Surrogate-model predictions for possibly hypothetical materials:

Q: What does ML-r2SCAN+rVV10 shifted to the HSE06 gap give for Rb2NpO2Cl4 (C2/m, No. 12)?
A: The α_direct at λ = 589 nm is 0 per μm.

Q: What does ML-r2SCAN shifted to the HSE06 gap give for Li2B3O4F3 (P2_12_12_1, No. 19)?
A: The α_direct at λ = 589 nm is 0 per μm.

Task: estimate the ML-r2SCAN shifted to the HSE06 gap result for Li4Ti5GaAgO14 (C2/m, No. 12).
Answer: α_direct at λ = 589 nm 0 per μm

Task: estimate the ML-r2SCAN+U shifted to the HSE06 gap result for Ba3Fe2GeRhO9 (Cmcm, No. 63).
Answer: α_direct at λ = 589 nm 0 per μm

Q: What does ML-r2SCAN+rVV10 shifted to the HSE06 gap give for NbAlBr7Cl (P43)?
A: The α_direct at λ = 589 nm is 0 per μm.

Q: What does ML-r2SCAN shifted to the HSE06 gap give for Sr2GdAlO5 (Cmc21)?
A: The α_direct at λ = 589 nm is 0 per μm.

Task: estimate the ML-r2SCAN+rVV10 shifted to the HSE06 gap result for C4H2P2OCl4 (P-421m).
Answer: α_direct at λ = 589 nm 0 per μm

Q: What does ML-r2SCAN+rVV10 shifted to the HSE06 gap give for RhB26N27 (Cm, No. 8)?
A: The α_direct at λ = 589 nm is 0 per μm.

Q: What does ML-r2SCAN+U shifted to the HSE06 gap give for Cu2FeNb2O9 (P2_1/m, No. 11)?
A: The α_direct at λ = 589 nm is 14 per μm.

Task: estimate the ML-r2SCAN+rVV10 shifted to the HSE06 gap result for C10H11N3O2S (I-42d, No. 122).
Answer: α_direct at λ = 589 nm 0 per μm

Q: What does ML-r2SCAN shifted to the HSE06 gap give for LuAgV2Te4 (P2_1/m, No. 11)?
A: The α_direct at λ = 589 nm is 13 per μm.

Q: What does ML-r2SCAN shifted to the HSE06 gap give for Cu3As2(SeO3)6 (P2_1/c, No. 14)?
A: The α_direct at λ = 589 nm is 0 per μm.

Task: estimate the ML-r2SCAN shifted to the HSE06 gap result for AlY2O4I (P4/mmm, No. 123).
Answer: α_direct at λ = 589 nm 0 per μm

Task: estimate the ML-r2SCAN shifted to the HSE06 gap result for FeGa3O6 (Cm, No. 8).
Answer: α_direct at λ = 589 nm 0 per μm

Q: What does ML-r2SCAN+rVV10 shifted to the HSE06 gap give for Cs2RbNaMo2Se8 (P2_1/m, No. 11)?
A: The α_direct at λ = 589 nm is 8 per μm.

Q: What does ML-r2SCAN+rVV10 shifted to the HSE06 gap give for C11H14IrCl4NOS (P-1, No. 2)?
A: The α_direct at λ = 589 nm is 0 per μm.

Q: What does ML-r2SCAN+rVV10 shifted to the HSE06 gap give for N16H16 (P-4n2)?
A: The α_direct at λ = 589 nm is 0 per μm.

Q: What does ML-r2SCAN+U shifted to the HSE06 gap give for Ga2CrTaO8 (Cmmm)?
A: The α_direct at λ = 589 nm is 9 per μm.

Q: What does ML-r2SCAN shifted to the HSE06 gap with spin–orbit coupling give for FrRb5I6 (C2/m, No. 12)?
A: The α_direct at λ = 589 nm is 0 per μm.

Q: What does ML-r2SCAN+rVV10 shifted to the HSE06 gap give for CsScSe2 (R-3m, No. 166)?
A: The α_direct at λ = 589 nm is 0 per μm.

Q: What does ML-r2SCAN shifted to the HSE06 gap give for KTaF6 (R-3)?
A: The α_direct at λ = 589 nm is 0 per μm.

Task: estimate the ML-r2SCAN shifted to the HSE06 gap result for Sr2Ga3Au2F18 (R3, No. 146).
Answer: α_direct at λ = 589 nm 0 per μm

Q: What does ML-r2SCAN shifted to the HSE06 gap give for CaTeB12 (P4/mmm, No. 123)?
A: The α_direct at λ = 589 nm is 0 per μm.

Q: What does ML-r2SCAN shifted to the HSE06 gap with spin–orbit coupling give for SrInS2 (P3m1)?
A: The α_direct at λ = 589 nm is 4 per μm.